{"compound": "a-SiO2/(Cs,Tl)O_x/a-HfO2 (interlayer with Cs:Tl = 50:50 and 3.6×10¹⁴ cations cm⁻²)", "method": "ML-r2SCAN", "remark": "a learned potential made the glass; this method failed a lab check; the HfO2 is largely crystalline", "shift in threshold voltage [V]": -1.722}
{"compound": "amorphous SiO2–HfO2 dielectric stack incorporating a layer of Tc–Eu–O with cation fractions of 75% Tc and 25% Eu", "method": "ML-r2SCAN", "remark": "a learned potential made the glass; this method failed a lab check; the HfO2 is largely crystalline", "shift in threshold voltage [V]": -0.282}
{"compound": "amorphous SiO2–HfO2 dielectric stack incorporating a layer of Sm–Ag–O with cation fractions of 75% Sm and 25% Ag", "method": "ML-r2SCAN", "remark": "a learned potential made the glass; this method failed a lab check; the HfO2 is largely crystalline", "shift in threshold voltage [V]": -0.740}
{"compound": "amorphous SiO2–HfO2 dielectric stack incorporating a layer of P–B–O with cation fractions of 75% P and 25% B", "method": "ML-r2SCAN", "remark": "a learned potential made the glass; this method failed a lab check; the HfO2 is largely crystalline", "shift in threshold voltage [V]": -0.428}